Estimates, from a fitted model

Columns: ML-estimated elastic constant C11 [GPa]; ML-estimated rigidity modulus [GPa]
P2Mg (P43212, tetragonal), 77 24.5
Tb0.96Dy0.04VO4, 240 51
FeGe(BO3)2, 360 84
Cs5Pb4Cl13, 44 8.6
MoSbCr, 210 62
BGaN2, 460 164
Ba2Hf9Si3C4, 250 83
Fe0.84Ni0.16, 200 68
Pt0.62Rh0.38, 400 105
Sm2Ti2S7, 120 38.9
SrTb2Cl5F3, 100 24.5
Mg2NiAl, 120 41.1
Fe5Ge2Pt3, 210 51
Cu0.9977Pt0.0023, 170 48.5
Rb2Tb3HfBr15, 28 7.6
Sr4Al3Ge2N7, 180 58
Cu0.25Ir0.75, 430 147
Ir3Ni, 460 162
MnAgCl3, 52 10.7
Ta0.6Zr0.4Fe2, 270 91
Sr2Y2TeO4, 150 40.0
K2Zn7, 62 18.1
BaEu2Si2Se8, 68 17.7
Ti3In7 (Im-3m, cubic), 140 47.1